Estimated by a model fitted to DFT

## rutile GeO2, complex of Se substituting for O and a H interstitial
surrogate HSE06 results
reaction energy gain for Se_O(+1) + H_i(+1) → Se_O–H_i(+2): -0.25 eV

## diamond cubic Si in Fd-3m, Se replacing a Si atom paired with a Li atom at an interstitial site
surrogate HSE06 results
binding energy (positive if they attract) (Se_Si(0) + Li_i(+1) + e⁻ → Se_Si–Li_i(0)): 0.54 eV

## GaN in P63mc, As atom at an interstitial site carrying total charge +5, wurtzite
ML-estimated r2SCAN results
activation energy for migration: 2 eV

## alpha-Al2O3 in R-3c, Zr at an Al site next to a Cu interstitial
ML-HSE06 results
binding energy (positive if they attract) (Zr_Al(-1) + Cu_i(-1) → Zr_Al–Cu_i(-2)): 1.29 eV

## α-quartz SiO2, Be_i-Cu_i complex
ML-estimated HSE06 results
pair binding energy at total charge +4: -2.46 eV

## TiC, S_Ti with a neighbouring V_Ti, rock-salt
ML-predicted r2SCAN results
migration enthalpy: 4.92 eV

## crystalline InGaZnO4, with Ga and Zn ordered in rows, extra Mn atom between lattice sites adjacent to substitutional W on the In site
estimated HSE06 results
remark: shallow levels aren't counted
distance of the +1/0 level below the conduction band: 0.04 eV

## wurtzite BeO, antimony substituting for beryllium next to interstitial chromium
surrogate HSE06 results
remark: shallow levels aren't counted
ε(+3/+2) measured down from the conduction band edge: 6.72 eV

## m-HfO2, complex of interstitial C and Lu occupying one Hf site at nearest-neighbour separation
surrogate HSE06 results
remark: shallow levels aren't counted
0/-1 ionization level above the VBM: 3.35 eV

## wurtzite ZnO, Cl_O-Hf_Zn complex
ML-HSE06 results
energy lowering upon pairing, Cl_O(+1) + Hf_Zn(+2) → Cl_O–Hf_Zn(+3): -1.31 eV

## β-Si3N4, complex of the Na_i defect and an empty N lattice site at nearest-neighbour separation
estimated HSE06 results
neutral complex dissociation energy: 4.2 eV

## bulk 2H-MoS2, one Al atom in place of a host Mo atom immediately neighbouring Sc substituting for Mo
ML-estimated HSE06 results
remark: shallow levels aren't counted
-2/-3 thermodynamic level below the CBM: 0.52 eV

## wurtzite AlN in P63mc, W on Al's site next to a vacancy of Al
ML-estimated HSE06 results
remark: shallow levels aren't counted
ε(+2/+1) − E_V: 1.11 eV

## C in Fd-3m, substitutional Re on the C sublattice diffusing with a C vacancy with charge +1, diamond-cubic
ML-predicted r2SCAN results
migration enthalpy: 8.59 eV

## h-BN in P63/mmc, first-neighbour pair formed by Ta at a site normally held by B and an interstitial Mn atom
estimated HSE06 results
binding energy, neutral complex from neutral partners: 2.7 eV

## 4H-SiC, Cd substituting for C paired with one S atom in place of a host C atom at nearest-neighbour distance
estimated HSE06 results
remark: shallow levels aren't counted
+3/+2 level relative to the VBM: 0 eV

## SnO2, interstitial Re atoms in charge state +3, rutile
ML-predicted r2SCAN results
energy barrier for diffusion (excluding formation): 1.59 eV

## CaF2 in Fm-3m, Ga substituting for F as a nearest neighbour of Te occupying one F site
ML-HSE06 results
remark: shallow levels aren't counted
E(-1/-2) − E_VBM: 6.8 eV

## monoclinic ZrO2, Ca replacing a Zr atom paired with a Te_O substitution
ML-estimated HSE06 results
binding energy of the complex formed via Ca_Zr(-2) + Te_O(0) → Ca_Zr–Te_O(-2): 0.53 eV

## cubic Sc2O3 in Ia-3, nearest-neighbour configuration of substitutional Sn on the Sc site and substitutional F on the O site
ML-predicted HSE06 results
fixed-charge binding energy (q = 0): 0.75 eV

## LiTaO3 in R3c, manganese migration by the interstitial mechanism, rhombohedral, charge 0
ML-predicted r2SCAN results
rate-limiting migration barrier: 0.88 eV

## bixbyite In2O3, cadmium substituting for indium paired with an extra, interstitial fluorine atom
estimated HSE06 results
remark: shallow levels aren't counted
0/-1 thermodynamic level (from VBM): 0.93 eV

## ZnTe in F-43m, Ta_i, q = 0, zinc-blende
estimated r2SCAN results
migration barrier: 1.08 eV

## rutile TiO2, N_O-N_i complex
surrogate HSE06 results
remark: shallow levels aren't counted
(+6/+4) level measured from the valence band maximum: 1.33 eV

## hexagonal La2O3 in P-3m1, Ti_La-H_i pair
estimated HSE06 results
binding energy of the pair in charge state +2: 0.5 eV

## Mo in Im-3m, Be_Mo bound to a nearest-neighbour Mo vacancy, bcc
surrogate r2SCAN results
energy barrier for diffusion (excluding formation): 1.31 eV

## ceria (CeO2) in Fm-3m, single Ti atom replacing Ce paired with the Zr_Ce substitutional defect at nearest-neighbour distance
surrogate HSE06 results
binding energy associated with Ti_Ce(0) + Zr_Ce(0) → Ti_Ce–Zr_Ce(0): 0.29 eV

## SiGe, ordered as zinc blende (the real alloy is random), nearest-neighbour pair of one Be atom in an interstitial position and one Sc atom in place of a host Si atom
surrogate HSE06 results
pair binding energy at total charge +1: 1.06 eV

## zinc-blende BAs, V_As-K_i pair
surrogate HSE06 results
defect-pair binding energy for v_As(0) + K_i(+1) → v_As–K_i(+1): 1.28 eV

## zinc-blende ZnSe in F-43m, Al on Zn's site next to C on Zn's site
estimated HSE06 results
remark: shallow levels aren't counted
position of the +3/+1 level above the VBM: 0.93 eV

## GaSb, Ba in interstitial configuration in charge state +2, zinc-blende
surrogate r2SCAN results
long-range migration barrier: 1.26 eV

## zinc-blende GaP, 1NN complex of Cu at a site normally held by Ga with an interstitial K atom
surrogate HSE06 results
binding energy (positive if they attract) (Cu_Ga(-2) + K_i(+1) → Cu_Ga–K_i(-1)): 1.04 eV